Within ML-r2SCAN+rVV10 with HSE06 band edges, the cubic ScAuSn(100)/trigonal La2O2S(0001) interface is found to have a valence offset (film less substrate) of 3.05 eV.